# Learned estimates of DFT results for materials that may not exist (not simulated directly)

Calculations on the tetragonal trinickel phosphide (110)/hexagonal Hf5Si3(10-10) interface with ML-r2SCAN+rVV10 (remark: this method failed a lab check) yield a work of interfacial separation of 4.07 J/m2.